Task: estimate the ML-HSE06 hybrid DFT result for Ag2InF5 (I4mm, #107).
Answer: electronic polarizability 10.2 Å³ per formula unit

Task: estimate the ML-r2SCAN meta-GGA result for YVRu2 (P4/mmm, #123).
Answer: interband part of Im ε(ω) at a photon energy of 0.5 eV 47